MnSi/AlGaSb2(001); ML-r2SCAN; areal energy density of the interface 2.05 J/m2
Ti5Si3 on InAlP2(001); ML-r2SCAN; areal energy density of the interface 0.12 J/m2
TaIr on Ge(111); ML-r2SCAN; areal energy density of the interface 0.99 J/m2
RuAl/InGaP2(001); ML-r2SCAN; areal energy density of the interface 0.65 J/m2
Pd3B/AlSb(110); ML-r2SCAN; areal energy density of the interface -0.30 J/m2
VPd2/Si(001), with C segregation; ML-r2SCAN; areal energy density of the interface -0.27 J/m2
CrB on H-terminated diamond(111); ML-r2SCAN; areal energy density of the interface 2.49 J/m2
Pt3Zn/Si(111), with N segregation; ML-r2SCAN; areal energy density of the interface -1.60 J/m2
Nb3Ir/CdSe(0001); ML-r2SCAN; areal energy density of the interface 0.66 J/m2
ZrZn/InAlP2(001); ML-r2SCAN; areal energy density of the interface -0.47 J/m2
Nb3Sb/N-terminated diamond(110); ML-r2SCAN; areal energy density of the interface 4.91 J/m2
V3B2/4H-SiC(0001); ML-r2SCAN; areal energy density of the interface 2.71 J/m2